Estimated by a model fitted to DFT

Q: What does surrogate HSE06 give for the P_Ga-C_i complex in wurtzite GaN?
A: The binding energy (positive if they attract) (P_Ga(+1) + C_i(-1) → P_Ga–C_i(0)) is 2.84 eV.

Task: estimate the surrogate HSE06 result for Cl_i, q = +3 in TiO2 [I41/amd] (anatase).
Answer: rate-limiting migration barrier 1.38 eV